# A fitted model's guesses

YAsS₄ (space group No. 88)
functional: ML-r²SCAN
total (electronic + ionic) dielectric constant: 14.2

LaBiTe₃ (space group No. 160)
functional: ML-r²SCAN and r²SCAN+rVV10
total (electronic + ionic) dielectric constant: 32.9